These calculated values have been blurred a little, so none is exact

monoclinic HfO2 (P21/c), yttrium replacing a hafnium atom next to zirconium substituting for hafnium by approximate HSE06 => binding energy (positive if they attract) (Y_Hf(0) + Zr_Hf(0) → Y_Hf–Zr_Hf(0)) -0.34 eV